Surrogate-model predictions

We ran ML-predicted r2SCAN+rVV10 on Ar (111) (Fm-3m)/TiO2 (101) (I41/amd) and found that its work of separation is 0.1 J/m².
We ran ML-predicted r2SCAN+rVV10 on AuI (001) (P42/ncm)/Ba3TiS5 (001) (I4/mcm) and found that its work of separation is 0.4 J/m².
We ran ML-predicted r2SCAN+rVV10 on Fd-3m Co3O4(100) on P4mm PbTiO3(100) and found that its work of separation is 2.4 J/m².
We ran ML-predicted r2SCAN+rVV10 on a film of Ca (111) on molybdenum disilicide-structured MoSi2 (001) (remark: this method has passed no lab check, and failed one on pairs that react) and found that its work of separation is 2.7 J/m².
When LiPd (0001) (P-6m2)/Sm2O2S (01-11) (P-3m1) is calculated with ML-predicted r2SCAN+rVV10 (remark: this method failed a lab check: work of separation), the work of separation is 1.7 J/m².
We ran ML-predicted r2SCAN+rVV10 on ScPd3 (111) (Pm-3m)/Cd (0001) (P63/mmc) and found that its work of separation is 2.3 J/m².
We ran ML-predicted r2SCAN+rVV10 on Sr (0001) (P63/mmc)/K2Se (111) (Fm-3m) (remark: this method failed a lab check: work of separation) and found that its work of separation is 0.2 J/m².
When Fm-3m Al(111) on Pm-3m TbMg(110) is calculated with ML-predicted r2SCAN+rVV10, the work of separation is 1.8 J/m².
When a film of Cu (001) on rock salt-structured BaO (110) is calculated with ML-predicted r2SCAN+rVV10 (remark: this method failed a lab check: a work of adhesion's change between two substrates), the work of separation is 1.1 J/m².
When B6As (10-11) (R-3m)/BaBiO3 (10-1) (C2/m) is calculated with ML-predicted r2SCAN+rVV10, the work of separation is 3.6 J/m².
When Ag2GeO3 (011) (P212121)/CdTe (110) (F-43m) is calculated with ML-predicted r2SCAN+rVV10, the work of separation is 1.1 J/m².
We ran ML-predicted r2SCAN+rVV10 on P4/nmm InBi(102) on I-42d CdSnAs2(110) (remark: this method failed a lab check: work of separation) and found that its work of separation is 0.6 J/m².
When BiO2 (100) (C2/c)/BaO2 (001) (I4/mmm) is calculated with ML-predicted r2SCAN+rVV10, the work of separation is 0.6 J/m².
We ran ML-predicted r2SCAN+rVV10 on Rh(001) on VN(110) (rock salt structure) (remark: this method has passed no lab check, and failed one on pairs that react) and found that its work of separation is 4.1 J/m².
When CuAl2 (101) (I4/mcm)/Tm (0001) (P63/mmc) is calculated with ML-predicted r2SCAN+rVV10, the work of separation is 3 J/m².
When V2GaC (10-10) (P63/mmc)/MgF2 (110) (P42/mnm) is calculated with ML-predicted r2SCAN+rVV10 (remark: this method failed a lab check: work of separation), the work of separation is 0.8 J/m².
When PtSi (100) (Pnma)/Tm (0001) (P63/mmc) is calculated with ML-predicted r2SCAN+rVV10, the work of separation is 4.3 J/m².
When a film of K (110) on TiAl-ended antiperovskite-structured Ti3AlN (001) is calculated with ML-predicted r2SCAN+rVV10 (remark: this method has passed no lab check, and failed one on pairs that react), the work of separation is 0.8 J/m².
When P63/mcm Zr5Si3(0001) on P63/mmc Ti2AlC(0001) is calculated with ML-predicted r2SCAN+rVV10, the work of separation is 4 J/m².
We ran ML-predicted r2SCAN+rVV10 on Fd-3m YNi2(110) on Pm-3m LaMg(110) and found that its work of separation is 2.9 J/m².
We ran ML-predicted r2SCAN+rVV10 on I4/m Ti5Se4(110) on P63/mmc Hf2S(10-12) and found that its work of separation is 2.3 J/m².
When Ag2F (01-11) (P-3m1)/Pt3Ge2 (001) (Pnma) is calculated with ML-predicted r2SCAN+rVV10, the work of separation is 1.6 J/m².
We ran ML-predicted r2SCAN+rVV10 on SrWO4 (101) (I41/a)/La2O2Te (101) (I4/mmm) and found that its work of separation is 0.8 J/m².
When Ba3Nb2O8 (0001) (R-3m)/NaRhO2 (0001) (R-3m) is calculated with ML-predicted r2SCAN+rVV10, the work of separation is 1.5 J/m².
When Co2B (110) (I4/mcm)/TaSi2 (0001) (P6422) is calculated with ML-predicted r2SCAN+rVV10, the work of separation is 4.8 J/m².
We ran ML-predicted r2SCAN+rVV10 on TiAl (101) (P4/mmm)/Ti5Se4 (110) (I4/m) and found that its work of separation is 1.7 J/m².
We ran ML-predicted r2SCAN+rVV10 on ZrC (100) (Fm-3m)/ErAs (100) (Fm-3m) and found that its work of separation is 1.2 J/m².
We ran ML-predicted r2SCAN+rVV10 on Ta2B (101) (I4/mcm)/HfTe3 (001) (P21/m) and found that its work of separation is 2.2 J/m².
When FeRh (110) (Pm-3m)/Cu6Sn5 (100) (C2/c) is calculated with ML-predicted r2SCAN+rVV10, the work of separation is 2.5 J/m².
When Co2MnSn (100) (Fm-3m)/MoTe2 (001) (P21/m) is calculated with ML-predicted r2SCAN+rVV10, the work of separation is 1.8 J/m².
We ran ML-predicted r2SCAN+rVV10 on TlBr (110) (Pm-3m)/Na2HgO2 (001) (I4/mmm) and found that its work of separation is 0.3 J/m².
When Pm-3m TiRu(100) on I4/mmm Mn3Ga(001) is calculated with ML-predicted r2SCAN+rVV10, the work of separation is 4.2 J/m².